Values estimated by a neural network:

formula, symmetry, functional, formation energy per atom [eV/atom]
Zr3GeSe2S2, Cc, ML-DFT (r2SCAN), -1.49
GdYO3, R-3, ML-DFT (r2SCAN), -3.75